compound  space group  method  estimated band gap [eV]
MgRhB  Pnma  ML-DFT-r2SCAN  0.0